Task: estimate the ML-HSE06 result for non-crystalline Mg$_{13}$Ta$_{11.9}$Al$_{8.1}$Si$_{4.1}$O$_{63}$ (remark: a learned potential made the glass).
Answer: predicted band gap E$_{g}$ including band-tail states 5.09 eV